compound; symmetry; case; theory; energy of formation [eV]
Zn3CuNi8O12; #71; V(Cu)⁰ defect, Cu-rich chemical potentials; ML-r2SCAN; 1.49